Estimates for ideal, clean interfaces

crystal  functional  remark  work per unit area to separate the interface into two free surfaces [J/m2]
tetragonal MoO2(100)/orthorhombic PdS2(001) stack  surrogate r²SCAN+rVV10  this method failed a lab check: work of separation  0.29
rhombohedral PtCoO2(01-12)/tetragonal TbAsO4(100) stack  surrogate r²SCAN+rVV10  this method failed a lab check: work of separation  1.23
orthorhombic BaGeO3(001)/tetragonal HfSiO4(110) stack  surrogate r²SCAN+rVV10  -  0.87
tetragonal Cr5B3(112)/hexagonal Co(0001) stack  surrogate r²SCAN+rVV10  -  4.97
cubic AlAs(110)/cubic Ca3SnO(110) stack  surrogate r²SCAN+rVV10  -  0.84
orthorhombic Zr2Se(100)/monoclinic Zn3Mo2O9(001) stack  surrogate r²SCAN+rVV10  this method failed a lab check: work of separation  1.47
cubic CoSi2(110)/hexagonal CuScO2(11-20) stack  surrogate r²SCAN+rVV10  this method failed a lab check: work of separation  1.44
cubic GaN(100)/cubic KBr(100) stack  surrogate r²SCAN+rVV10  -  0.96